Rough figures, taken from calculations and perturbed at random

Calculations on a single F atom replacing O with the Ca_Y substitutional defect as its nearest neighbour in bixbyite Y2O3 with approximate HSE06 yield a binding energy of the complex formed via Ca_Y(0) + F_O(+1) → Ca_Y–F_O(+1) of 0.17 eV. With approximate HSE06, we obtain for Ti at a Hf site next to a F atom at an interstitial site in monoclinic HfO2 (remark: the host may rearrange around Ti_Hf–F_i(0); Ti_Hf–F_i can rearrange into a lower defect; the host may rearrange around F_i(0); F_i can rearrange into a lower defect) a binding energy of the pair in charge state 0 of 0.29 eV. With approximate HSE06, we obtain for the nearest-neighbour pair of the Ge-on-Ga substitution and the Sn_Ga substitutional defect in wurtzite GaN a binding energy (positive if they attract) (Ge_Ga(+1) + Sn_Ga(+1) → Ge_Ga–Sn_Ga(+2)) of -0.19 eV. With approximate HSE06, we obtain for Cl on O's site next to N on O's site in cuprite (Cu2O) (remark: Cl_O–N_O can rearrange into a lower defect) a E_B (neutral) of 1.63 eV. Calculations on a nearest-neighbor pair of a V_Ga vacancy and Mg in place of one Ga atom in β-Ga2O3 (C2/m) with approximate HSE06 (remark: Mg_Ga–v_Ga(+2) can rearrange into a lower defect; the host may rearrange around Mg_Ga–v_Ga(+2); Mg_Ga–v_Ga can rearrange into a lower defect; v_Ga(+1) can rearrange into a lower defect; the host may rearrange around v_Ga(+1); v_Ga can rearrange into a lower defect) yield an energy lowering upon pairing, Mg_Ga(+1) + v_Ga(+1) → Mg_Ga–v_Ga(+2) of 0.16 eV. Calculations on the Al_Si-N_O complex in ZrSiO4 (I41/amd) with approximate HSE06 yield a stabilization energy of the pair in Al_Si(-1) + N_O(-1) → Al_Si–N_O(-2) of -1.04 eV. With approximate HSE06, we obtain for N substituting for O beside Al on the La site in hexagonal La2O3 (P-3m1) a binding energy with pair and constituents neutral of 0.36 eV. With approximate HSE06, we obtain for a complex of La at a Ca site and an extra, interstitial F atom in fluorite CaF2 a E_B (neutral) of 7.29 eV. Calculations on Al at a site normally held by Hf directly beside the C_O substitutional defect in HfZrO4 (Pc) (an ordered alloy) with approximate HSE06 yield a charge-neutral pair binding energy of 2.99 eV. With approximate HSE06, we obtain for the nearest-neighbour configuration of one N atom in place of a host O atom and Si occupying one Al site in rhombohedral perovskite LaAlO3 an energy released by the reaction N_O(-1) + Si_Al(+1) → N_O–Si_Al(0) of 0.45 eV. Calculations on Ti at a site normally held by Zr in the first coordination shell of one Sc atom in place of a host Zr atom in monoclinic ZrO2 with approximate HSE06 yield a binding energy for Sc_Zr(-1) + Ti_Zr(0) → Sc_Zr–Ti_Zr(-1) of 0.32 eV. With approximate HSE06, we obtain for the first-neighbour pair formed by the Si_i defect and the Bi_Si substitutional defect in silicon a neutral binding energy of 0.72 eV.